These calculated values have been blurred a little, so none is exact.

The value we adopt for the approximate HSE06 hybrid DFT CBM of GaP relative to Si of the interface of GaP on Si(001) is about 0.30 eV.
In approximate HSE06 hybrid DFT, the CBM of In0.5Ga0.5P relative to GaAs associated with the interface of In0.5Ga0.5P grown on (001) GaAs is about 0.2 eV.
Method: approximate r2SCAN meta-GGA; property: CBM of Si0.5Ge0.5 relative to Si; structure: the Si0.5Ge0.5/Si(111) interface (remark: the alloy is an ordered stand-in); value: -0.05 eV.
For the interface of In0.5Ga0.5P grown on (001) GaAs, the CBM of In0.5Ga0.5P relative to GaAs expected from approximate r2SCAN meta-GGA is about 0.2 eV.
For the CBM of Si relative to Si0.75Ge0.25 for the interface of Si on Si0.75Ge0.25(001) (remark: the alloy is an ordered stand-in), the approximate r2SCAN meta-GGA value is about 0.09 eV.
With exchange and correlation described by approximate HSE06 hybrid DFT, the CBM of Si0.75Ge0.25 relative to Si for the Si0.75Ge0.25/Si(001) interface (remark: the alloy is an ordered stand-in) is about -0.08 eV.
Approximate r2SCAN meta-GGA | the interface of InAs on GaSb(001) | CBM of InAs relative to GaSb | -0.64 eV
The approximate HSE06 hybrid DFT functional places the CBM of Si0.5Ge0.5 relative to Si for the Si0.5Ge0.5/Si(111) interface (remark: the alloy is an ordered stand-in) at about 0.10 eV.
For the CBM of In0.5Ga0.5P relative to GaAs for the interface of In0.5Ga0.5P grown on (001) GaAs, the approximate r2SCAN meta-GGA value is 0.18 eV.
Within approximate r2SCAN meta-GGA, the CBM of In0.5Ga0.5As relative to InP for the interface of In0.5Ga0.5As grown on (001) InP comes to about -0.31 eV.
The approximate HSE06 hybrid DFT prediction for the CBM of In0.5Al0.5P relative to In0.5Ga0.5P of the interface of In0.5Al0.5P on In0.5Ga0.5P(001) is about 0.34 eV.
According to approximate r2SCAN meta-GGA, the CBM of Ge relative to Si0.25Ge0.75 for the interface of Ge on Si0.25Ge0.75(001) (remark: the alloy is an ordered stand-in) equals 0.12 eV.
Approximate HSE06 hybrid DFT predicts the CBM of Si0.5Ge0.5 relative to Si for the interface of Si0.5Ge0.5 on Si(001) (remark: the alloy is an ordered stand-in) to be about 0.0 eV.
The approximate r2SCAN meta-GGA number for the CBM of Al0.25Ga0.75N relative to GaN of the interface of Al0.25Ga0.75N on GaN(0001) is 0.22 eV.
